Estimates for ideal, clean interfaces

Task: estimate the ML-estimated r²SCAN+rVV10 result for TaRu(110) deposited on As2Te3(001) (remark: this method failed a lab check: work of separation).
Answer: work per unit area to separate the interface into two free surfaces 2.75 J/m^2